The numbers that follow are not calculations or measurements: all are machine-learned estimates of what the specified method would give. Some random noise has been added.

The short answer is that the ML-estimated r2SCAN+rVV10 work of adhesion (energy per area to part the interface into relaxed surfaces, leaving the impurity where the energy is lower) for the titanium(0001)/Ti-terminated Mn5Si3-type pentatitanium trisilicide (101̄1) junction incorporating 8.2 H atoms per square nanometre (remark: this method has passed no lab check, and failed one on pairs that react) is 3.47 J/m².
Question: For C on O's site next to interstitial Mo in rhombohedral LaAlO3 (R-3c), what is the association energy (> 0 is attractive) for neutral pair from neutral constituents in ML-estimated HSE06? Answer: 5.9 eV.
Property: pair binding energy (positive if bound) for neutral defects; system: the scandium–tin complex (Sc_Ge–Sn_Si) in zinc-blende SiGe (ordered mixed crystal); ML-estimated HSE06 value: 0.5 eV.
Note on an extra Ta atom between lattice sites sitting between the Mo₃Ge film and the germanium(100) surface (remark: an idealized interface): bulk-to-interface segregation energy with ML-estimated r2SCAN is -3.36 eV.
Our ML-estimated r2SCAN estimate of the bulk-to-interface segregation energy for interstitial Al in the interfacial region of Rh₂Sn/germanium(100) (remark: an idealized interface) is -3.3 eV.
If you need the binding energy (positive if they attract) (between neutral defects) for a bismuth–barium defect pair (Bi_N–Ba_Al) in AlN, ML-estimated HSE06 gives 1.0 eV.
The table lists the ML-estimated HSE06 binding energy (positive if they attract) (between neutral defects) for the Sb_Si–Cu_i center in zincblende Si0.5Ge0.5 (#216, an ordered alloy) as 0.4 eV.
For a system consisting of C at an interstitial site trapped by the dopant-decorated vacancy B3V in diamond cubic Si (Fd$\bar{3}$m, #227), the ML-estimated HSE06 interstitial detachment energy (cost of moving the added interstitial far from the cluster, all species neutral) is about 3.3 eV.
Applied to C on Ge's site next to N on Ge's site in zinc-blende SiGe (F-43m, an ordered alloy), ML-estimated HSE06 gives the association energy (neutral pair from neutral constituents, positive = bound) as 0.5 eV.
For the complex binding energy (neutral pair from neutral constituents, positive if bound) of a nearest-neighbor Ag<sub>i</sub>–Sc<sub>Si</sub> pair in zincblende Si<sub>0.5</sub>Ge<sub>0.5</sub> (an ordered alloy), ML-estimated HSE06 yields 1.69 eV.
ML-estimated r2SCAN work of separation for palladium(111)/titanium dioxide (101) (rutile type) with 7.0 atoms of Ti per square nanometre between film and substrate (remark: not checked against measurements): 2.50 J/m².
Within ML-estimated HSE06, the interstitial trapping energy for the Ta interstitial held at a vacancy whose nearest neighbours include one B in diamond-cubic Ge (Fd-3m) (remark: all defects neutral) comes to 4.5 eV.
Turning to Mn at an interstitial site trapped by the As2V complex in diamond-cubic Ge, the ML-estimated HSE06 capture energy (drop in energy on adding one neutral interstitial to the neutral cluster) amounts to 3.43 eV.
Going by ML-estimated r2SCAN, the work of separation after relaxation for titanium nitride (001) on Mo-terminated CuAl2-type dimolybdenum boride (001) with 10.6 atoms/nm² of H trapped beneath the film (remark: not checked against measurements) should be 0.7 J/m².
